Calculated results with some random noise added

At the approximate HSE06 level, Ca substituting for Zr directly beside C substituting for O in monoclinic ZrO2 (P21/c) shows a binding energy (positive if they attract) (C_O(-2) + Ca_Zr(-2) → C_O–Ca_Zr(-4)) of -1.18 eV. According to approximate HSE06, F on O's site next to Ge on Y's site in bixbyite Y2O3 has a complex binding energy with E_F at the host's own trapped hole's level of 0.39 eV. At the approximate HSE06 level, an O interstitial in α-quartz SiO2 shows a position of the 0/-1 level above the VBM of 3.74 eV. At the approximate HSE06 level, a complex of Al on the Zr sublattice and substitutional Ta on the Hf site at nearest-neighbour separation in Hf0.5Zr0.5O2 in hafnia's polar orthorhombic form, with Hf and Zr in alternate (001) planes shows a binding energy of the pair in charge state +1 of 0.45 eV. At the approximate HSE06 level, a magnesium atom occupying a titanium site paired with substitutional magnesium on the titanium sublattice in rutile TiO2 (remark: sensitive to the host's soft mode; the host may rearrange around Mg_Ti–Mg_Ti(0)) shows a binding energy (positive if they attract) (Fermi level at the host's own trapped hole's level) of 0.91 eV. At the approximate HSE06 level, a vacancy left by a missing O atom paired with the Al vacancy at nearest-neighbour distance in θ-Al2O3 (C2/m) shows a complex binding energy, v_Al(-1) + v_O(+2) → v_Al–v_O(+1) of 2.79 eV. At the approximate HSE06 level, a C interstitial beside Al substituting for Si in 4H-SiC shows a +1/0 level, VBM-referenced of 1.45 eV. At the approximate HSE06 level, Sn replacing a Hf atom next to an O atom at an interstitial site in monoclinic HfO2 shows a transition level above valence band (0/-2) of 2.91 eV.